Estimates, from a fitted model

Table. ML-estimated thermal conductivity [W/(m K)].
BaFe₂SnSe₆ is 0.86
MgSiN₂Dy₀.₀₁₆Ho₀.₀₀₄O₀.₀₃ is 15.2
Tl₃AsSe₄ is 0.340
Br₃.₂₃Y₀.₀₅Zr₀.₉₅ is 0.89
ordered Cs₁.₅Na₀.₅BeF₄ is 1.00
BaTa₃Al₁₁ is 13.0
Zn(BiTe₂)₂ is 0.90
Dy2BiI3Cl6 is 0.51